Surrogate-model predictions

cubic MgPd(110)/trigonal BaMg2P2(0001) interface
functional: ML-predicted r²SCAN+rVV10
remark: this method failed a lab check: work of separation
work of separation: 1.17 J m-2

hexagonal WN(10-10)/cubic Pb(100) interface
functional: ML-predicted r²SCAN+rVV10
work of separation: 0.68 J m-2

cubic ErMg(110)/tetragonal TaO2(110) interface
functional: ML-predicted r²SCAN+rVV10
work of separation: 2.83 J m-2

cubic VN(100)/cubic BeTe(110) interface
functional: ML-predicted r²SCAN+rVV10
remark: this method failed a lab check: work of separation
work of separation: 0.44 J m-2